Surrogate-model predictions

1. Fm-3m HoN(100) on Cmcm CaSO4(010): ML-predicted r2SCAN+rVV10 work of separation 0.65 J m-2